These calculated values have been blurred a little, so none is exact

Crystal; Symmetry; System; Method; Pair binding energy (EF at the CBM, positive if bound) [eV]
HfO2; Pca21; Ti on Hf's site next to a vacancy of O; approximate DFT-HSE06; -0.54